Estimates, from a fitted model

Columns: ML-estimated E_g [eV]; ML-estimated enthalpy of formation ΔH_f [eV/atom]; ML-estimated dielectric constant
Mn0.1Co0.9O, 2.87 -1.36 15.6
CsYbY2ZnS6, 2.68 -2.05 12.9
Li0.8Rb0.2Cu3TiSe4, 1.82 -0.79 8.3
Ba2InNb0.4Sb0.6O6, 3.59 -2.68 23.2
K0.97Na0.03MgAs, 1.29 -0.80 11.2
Ga0.67In0.33As0.28Sb0.72, 0.49 -0.23 15.9
Eu4Pd3S9F2, 1.03 -1.73 16.1
Li2HfO3, 5.85 -3.09 17.8
La3Er2SrSm3O13, 5.13 -3.75 25.6
Rb2Pd0.85Cu0.15F6, 2.24 -2.30 4.96
Bi2Sn2Se7, 0.68 -0.37 44.8
Ga0.97Si0.03Se (P6_3mc), 2.18 -0.84 9.7
ZnTe0.96S0.04, 2.22 -0.62 10.2
TaAg3S4, 2.61 -0.54 5.4
HoAsSe1.8W0.2O8 (Aem2), 4.14 -1.82 12.3
CaGaB0.99N0.01O4, 5.55 -2.82 7.4
Cs3Ga3HgS3Br26, 2.58 -0.79 6.9
CrPS1.6Se2.4, 1.18 -0.48 10.2
Ge0.42TePb0.58, 0.49 -0.29 50.0
In0.9Ga0.1As0.6P0.4, 0.86 -0.33 13.9
Ca8SmSn9SbO30, 4.55 -2.59 18.0
PrCaAsO (P4/nmm), 1.76 -2.47 21.4
RuO0.08S1.84 (Pa-3), 1.36 -0.70 16.8
Tl2Si0.1Ge0.9Te3, 0.50 -0.24 29.9